All results below come from a machine-learned surrogate that estimates what the named method would give; none is a calculation or measurement. Some random noise has been added.

Result for Na(110) on polar orthorhombic hafnia-structured ZrO2(210) with O impurities at 1.1e15 cm⁻² trapped beneath the film (remark: this method failed a lab check: a work of adhesion's change between two substrates), estimated r2SCAN+rVV10 level, relaxed adhesion energy (work per area to split the interface, minimized over which surface keeps the impurity): 0.4 J/m^2.
In estimated HSE06, the pairing energy (positive = bound) for neutral pair from neutral constituents associated with Ni on Si's site next to Sb on Ge's site in zinc-blende SiGe (F-43m, an ordered alloy) is 1.48 eV.
For reference, the estimated HSE06 pair binding energy (neutral pair from neutral constituents, positive = bound) for a complex of a substitutional N impurity and a substitutional Ni impurity in diamond-cubic germanium is 1.3 eV.
Going by estimated HSE06, the binding energy (positive if they attract) (between neutral defects) for the (Ta_Si–H_Ge) defect complex in zincblende Si0.5Ge0.5 (ordered mixed crystal) should be 2.90 eV.
The estimated r2SCAN prediction for the segregation energy per atom (most stable interface position minus a position inside the semiconductor) of Al on a host lattice site sitting between the Ca5Ge3 (relaxed from COD 1525750) film and the Si(110) surface (remark: an idealized interface) is -1.5 eV.
Using estimated HSE06, we find that the binding energy E_b (neutral defects, energy cost of separating the pair) for the sodium–silver complex (Na_Si–Agᵢ) in zinc-blende SiGe (chemically ordered alloy) is 3.5 eV.
